Estimated by a model fitted to DFT

estimated r2SCAN+rVV10 gives Au (111) (Fm-3m) on a BN (100) (F-43m) substrate (remark: this method failed a lab check: work of separation) a W_sep of 1.38 J m-2. estimated r2SCAN+rVV10 gives V8N (100) (P42/mnm) on a V (100) (Im-3m) substrate a W_sep of 4.86 J m-2. estimated r2SCAN+rVV10 gives RhTe (10-10) (P63/mmc) on a Si (110) (Fd-3m) substrate (remark: this method failed a lab check: work of separation) a W_sep of 2.34 J m-2. estimated r2SCAN+rVV10 predicts that ErSb (100) (Fm-3m) on a GaN (100) (F-43m) substrate (remark: this method failed a lab check: work of separation) has a W_sep of 2.67 J m-2. estimated r2SCAN+rVV10 predicts that AlInP2 (001) (P-4m2) [zincblende (100)] on a PrOBr (001) (P4/nmm) substrate has a W_sep of 0.44 J m-2. estimated r2SCAN+rVV10 predicts that Mo3Ge (100) (Pm-3n) on an Au (111) (Fm-3m) substrate has a W_sep of 2.97 J m-2. estimated r2SCAN+rVV10 gives TiO2 (112) (I41/amd) on a ZrSe3 (101) (P21/m) substrate a W_sep of 0.4 J m-2. estimated r2SCAN+rVV10 predicts that Ta3B2 (100) (P4/mbm) on a Ca3SnO (110) (Pm-3m) substrate (remark: this method failed a lab check: work of separation) has a W_sep of 1.85 J m-2. estimated r2SCAN+rVV10 predicts that HfRu (110) (Pm-3m) on an YPt3 (100) (Pm-3m) substrate has a W_sep of 4.98 J m-2. estimated r2SCAN+rVV10 gives SrV2O6 (001) (Pnma) on an AlGaAs2 (100) (P-4m2) [zincblende (110)] substrate a W_sep of 0.64 J m-2. estimated r2SCAN+rVV10 gives Ag3Sn (001) (Pmmn) on a CsCuO (110) (Cmcm) substrate (remark: this method failed a lab check: work of separation) a W_sep of 0.48 J m-2. estimated r2SCAN+rVV10 predicts that BN (0001) (P63/mmc) on a ZnTe (110) (F-43m) substrate has a W_sep of 0.24 J m-2.